Rough figures, taken from calculations and perturbed at random

{"compound": "monoclinic HfO2", "system": "tin–titanium complex (Sn_{Hf}–Ti_{Hf})", "method": "approximate HSE06 hybrid DFT", "complex binding energy (energy released on pairing) for neutral defects [eV]": -0.41}
{"compound": "h-BN", "system": "aluminum–nitrogen complex (Al_{B}–N_{B})", "method": "approximate HSE06 hybrid DFT", "remark": "N_B(+2) may not be converged", "complex binding energy (energy released on pairing) for Al_{B}⁰ + N_{B}²⁺ ⇌ (Al_{B}–N_{B})²⁺ [eV]": 0.69}
{"compound": "B4 ZnO", "system": "nitrogen–lithium complex (N_{O}–Li_{i})", "method": "approximate HSE06 hybrid DFT", "complex binding energy (energy released on pairing) for neutral defects [eV]": 1.16}
{"compound": "wurtzite BeO", "space_group": "P6_3mc, #186", "system": "boron–boron complex (B_{Be}–B_{Be})", "method": "approximate HSE06 hybrid DFT", "complex binding energy (energy released on pairing) for B_{Be}⁻ + B_{Be}⁺ ⇌ (B_{Be}–B_{Be})⁰ [eV]": 2.04}